Surrogate-model predictions

formula  case  method  remark  result
ferroelectric orthorhombic hafnium dioxide  interstitial vanadium atom neighboring S incorporated on the O sublattice  surrogate HSE06  shallow levels aren't counted  transition level above valence band (-1/-2) 5.44 eV
wurtzite GaN  nearest-neighbor pair of Y in place of one Ga atom and substitutional Na on the Ga sublattice  ML-estimated HSE06  shallow levels aren't counted  -1/-2 ionization level above the VBM 1.15 eV